KSb$_{0.75}$Ta$_{0.25}$O$_3$/Sr$_{0.5}$Ba$_{0.5}$HfO$_3$ heterojunction, pseudomorphic on PrScO$_3$(001) / an ML model of a dielectric-dependent hybrid + spin-orbit coupling (remark: this method failed a lab check) / conduction band step from the first layer to the second layer 3.38 eV
PbGeO$_3$/NaSbO$_3$ heterojunction, pseudomorphic on BiLuO$_3$(001) / an ML model of a dielectric-dependent hybrid + spin-orbit coupling (remark: this method failed a lab check) / conduction band step from the first layer to the second layer 0.31 eV
β-AlGaO$_3$/β-Ga$_2$O$_3$ heterojunction, pseudomorphic on β-Al$_{0.25}$Ga$_{1.75}$O$_3$(−201) / an ML model of a dielectric-dependent hybrid + spin-orbit coupling (remark: this method failed a lab check) / conduction band step from the first layer to the second layer -0.85 eV
β-Al0.5In0.25Ga1.25O3/β-Al1.5In0.5O3 on β-Ga2O3(001) / an ML model of a dielectric-dependent hybrid + spin-orbit coupling (remark: this method failed a lab check) / conduction band step from the first layer to the second layer 0.60 eV
β-In$_{0.5}$Al$_{1.5}$O$_3$/β-Ga$_{0.75}$Al$_{1.25}$O$_3$ heterojunction, pseudomorphic on β-Ga$_2$O$_3$(010) / an ML model of a dielectric-dependent hybrid + spin-orbit coupling (remark: this method failed a lab check) / conduction band step from the first layer to the second layer 0.49 eV
β-In$_{0.5}$Al$_{1.5}$O$_3$/β-AlGaO$_3$ heterojunction, pseudomorphic on β-Al$_{0.75}$Ga$_{1.25}$O$_3$(−201) / an ML model of a dielectric-dependent hybrid + spin-orbit coupling (remark: this method failed a lab check) / conduction band step from the first layer to the second layer -0.07 eV
β-Ga$_{1.75}$In$_{0.25}$O$_3$/β-Al$_{0.25}$In$_{0.25}$Ga$_{1.5}$O$_3$ heterojunction, pseudomorphic on β-Al$_{0.25}$Ga$_{1.75}$O$_3$(001) / an ML model of a dielectric-dependent hybrid + spin-orbit coupling (remark: this method failed a lab check) / conduction band step from the first layer to the second layer 0.17 eV
β-Al$_{0.75}$In$_{0.5}$Ga$_{0.75}$O$_3$/β-Al$_{1.25}$In$_{0.5}$Ga$_{0.25}$O$_3$ heterojunction, pseudomorphic on β-Al$_{0.25}$Ga$_{1.75}$O$_3$(−201) / an ML model of a dielectric-dependent hybrid + spin-orbit coupling (remark: this method failed a lab check) / conduction band step from the first layer to the second layer 0.44 eV
LaScO$_3$/PbTi$_{0.5}$Hf$_{0.5}$O$_3$ heterojunction, pseudomorphic on Ba$_{0.5}$Sr$_{0.5}$Zr$_{0.5}$Ti$_{0.5}$O$_3$(001) / an ML model of a dielectric-dependent hybrid + spin-orbit coupling (remark: this method failed a lab check) / conduction band step from the first layer to the second layer -2.05 eV
PbSnO$_3$/BaTi$_{0.25}$Zr$_{0.75}$O$_3$ heterojunction, pseudomorphic on LaScO$_3$(001) / an ML model of a dielectric-dependent hybrid + spin-orbit coupling (remark: this method failed a lab check) / conduction band step from the first layer to the second layer 0.56 eV
β-Ga$_{1.75}$Al$_{0.25}$O$_3$/β-Ga$_2$O$_3$ heterojunction, pseudomorphic on β-Al$_{0.5}$In$_{0.5}$GaO$_3$(010) / an ML model of a dielectric-dependent hybrid + spin-orbit coupling (remark: this method failed a lab check) / conduction band step from the first layer to the second layer -0.22 eV
β-Ga$_{0.5}$Al$_{1.5}$O$_3$/β-Ga$_2$O$_3$ heterojunction, pseudomorphic on β-Al$_{0.25}$Ga$_{1.75}$O$_3$(−201) / an ML model of a dielectric-dependent hybrid + spin-orbit coupling (remark: this method failed a lab check) / conduction band step from the first layer to the second layer -1.24 eV
BaTiO3/PbZrO3 on LSAT(001) / an ML model of a dielectric-dependent hybrid + spin-orbit coupling (remark: this method failed a lab check) / conduction band step from the first layer to the second layer 0.57 eV
β-Ga$_{1.75}$In$_{0.25}$O$_3$/β-Ga$_{1.5}$In$_{0.5}$O$_3$ heterojunction, pseudomorphic on β-Ga$_2$O$_3$(001) / an ML model of a dielectric-dependent hybrid + spin-orbit coupling (remark: this method failed a lab check) / conduction band step from the first layer to the second layer -0.18 eV
β-Ga$_{1.75}$In$_{0.25}$O$_3$/β-Al$_{1.25}$In$_{0.5}$Ga$_{0.25}$O$_3$ heterojunction, pseudomorphic on β-Al$_{0.75}$In$_{0.5}$Ga$_{0.75}$O$_3$(010) / an ML model of a dielectric-dependent hybrid + spin-orbit coupling (remark: this method failed a lab check) / conduction band step from the first layer to the second layer 0.64 eV
β-Al$_{0.75}$In$_{0.5}$Ga$_{0.75}$O$_3$/β-AlGa$_{0.75}$In$_{0.25}$O$_3$ heterojunction, pseudomorphic on β-AlGaO$_3$(001) / an ML model of a dielectric-dependent hybrid + spin-orbit coupling (remark: this method failed a lab check) / conduction band step from the first layer to the second layer 0.58 eV